Machine-learning estimates, not calculations

ML-estimated r²SCAN+rVV10 run on tetragonal TaP (103) with a cubic LaRh2 (110) overlayer finished: interface separation energy = 3.18 J/m2
ML-estimated r²SCAN+rVV10 run on half-Heusler LiAlGe (110) with a monoclinic CuAl (001) overlayer (remark: this method failed a lab check: work of separation) finished: interface separation energy = 1.98 J/m2
ML-estimated r²SCAN+rVV10 run on hexagonal AlN (11-20) with a monoclinic Hf2Te (100) overlayer (remark: this method failed a lab check: work of separation) finished: interface separation energy = 1.35 J/m2
ML-estimated r²SCAN+rVV10 run on α-GaGeTe (0001) with a cubic ZrO2 (111) overlayer finished: interface separation energy = 0.27 J/m2
ML-estimated r²SCAN+rVV10 run on Ta2C (01−11) (anti-CdI2 structure) covered by Ce (111) (remark: this method has passed no lab check, and failed one on pairs that react) finished: work of interfacial separation per unit area = 3.15 J/m2
ML-estimated r²SCAN+rVV10 run on Pm-3m VTc(110) on I-42d CuInSe2(110) (remark: this method failed a lab check: work of separation) finished: interface separation energy = 2.34 J/m2
ML-estimated r²SCAN+rVV10 run on hexagonal YGa2 (11-20) with a tetragonal Nb5Te4 (100) overlayer finished: interface separation energy = 0.97 J/m2
ML-estimated r²SCAN+rVV10 run on orthorhombic Sr3As4 (010) with a hexagonal Be (0001) overlayer (remark: this method failed a lab check: work of separation) finished: interface separation energy = 1.15 J/m2
ML-estimated r²SCAN+rVV10 run on zircon-type HfSiO4 (100) with a tetragonal ScVO4 (100) overlayer finished: interface separation energy = 2.09 J/m2
ML-estimated r²SCAN+rVV10 run on Cu3Au(111) on Al-ended Ti2AlC(0001) (211 MAX structure) (remark: this method has passed no lab check, and failed one on pairs that react) finished: work of interfacial separation per unit area = 3.07 J/m2
ML-estimated r²SCAN+rVV10 run on Fm-3m YSe(100) on Im-3m Ir3Ge7(100) finished: interface separation energy = 2.01 J/m2
ML-estimated r²SCAN+rVV10 run on hexagonal CrSb (10-10) with a monoclinic Co2Al9 (101) overlayer finished: interface separation energy = 1.81 J/m2
ML-estimated r²SCAN+rVV10 run on P63/mmc Co(10-11) on Pnma BaCl2(100) (remark: this method failed a lab check: work of separation) finished: interface separation energy = 0.76 J/m2
ML-estimated r²SCAN+rVV10 run on rhombohedral LiCoO2 (10-14) with an orthorhombic CuSe2 (101) overlayer (remark: this method failed a lab check: work of separation) finished: interface separation energy = 1.03 J/m2
ML-estimated r²SCAN+rVV10 run on zinc-blende BN (111)B with a face-centered cubic Au (111) overlayer (remark: this method failed a lab check: work of separation) finished: interface separation energy = 1.45 J/m2
ML-estimated r²SCAN+rVV10 run on rhombohedral Ga2O3 (10-11) with a trigonal HfTe2 (0001) overlayer (remark: this method failed a lab check: work of separation) finished: interface separation energy = 0.4 J/m2
ML-estimated r²SCAN+rVV10 run on orthorhombic V2MoO8 (010) with an orthorhombic BaMgF4 (010) overlayer finished: interface separation energy = 0.65 J/m2
ML-estimated r²SCAN+rVV10 run on Cd(0001) on Co-ended CoSi(111) (FeSi structure) (remark: this method has passed no lab check, and failed one on pairs that react) finished: work of interfacial separation per unit area = 1.66 J/m2
ML-estimated r²SCAN+rVV10 run on Pm-3n Nb3Te(110) on Im-3m K(110) finished: interface separation energy = 0.86 J/m2
ML-estimated r²SCAN+rVV10 run on rhombohedral Bi2Te3 (0001) with a cubic Fe4N (100) overlayer (remark: this method failed a lab check: work of separation) finished: interface separation energy = 2.07 J/m2
ML-estimated r²SCAN+rVV10 run on C2/m ZnV2O6(201) on Cmcm BaZnOS(010) finished: interface separation energy = 0.66 J/m2
ML-estimated r²SCAN+rVV10 run on CaCu5-type YCo5 (11-21) with a hexagonal ZrNi3 (0001) overlayer finished: interface separation energy = 3.89 J/m2
ML-estimated r²SCAN+rVV10 run on trigonal Te (10-10) with a cubic LaSb (100) overlayer (remark: this method failed a lab check: work of separation) finished: interface separation energy = 0.69 J/m2
ML-estimated r²SCAN+rVV10 run on P3121 AlPO4(0001) on P42/mbc SeO2(100) finished: interface separation energy = 0.87 J/m2
ML-estimated r²SCAN+rVV10 run on TaSi2 (0001) (C40 structure) covered by RuAl (110) (remark: this method has passed no lab check, and failed one on pairs that react) finished: work of interfacial separation per unit area = 4.86 J/m2
ML-estimated r²SCAN+rVV10 run on trigonal TiSe2 (0001) with a trigonal IrGe4 (0001) overlayer finished: interface separation energy = 1.01 J/m2
ML-estimated r²SCAN+rVV10 run on R-3m Ca2AsI(10-14) on Fm-3m NaI(100) finished: interface separation energy = 0.62 J/m2
ML-estimated r²SCAN+rVV10 run on F-43m AlSb(111)B on Fd-3m C(111) finished: interface separation energy = 3.33 J/m2
ML-estimated r²SCAN+rVV10 run on orthorhombic CdP2 (100) with a monoclinic Cu6Sn5 (001) overlayer (remark: this method failed a lab check: work of separation) finished: interface separation energy = 1.15 J/m2
ML-estimated r²SCAN+rVV10 run on orthorhombic Pd3B (001) with a B2 YbIn (100) overlayer finished: interface separation energy = 2.91 J/m2
ML-estimated r²SCAN+rVV10 run on orthorhombic GdAlO3 (110) with a body-centered cubic W (110) overlayer (remark: this method failed a lab check: work of separation) finished: interface separation energy = 1.86 J/m2
ML-estimated r²SCAN+rVV10 run on orthorhombic perovskite NdScO3 (001) with a tetragonal BiOCl (001) overlayer finished: interface separation energy = 0.62 J/m2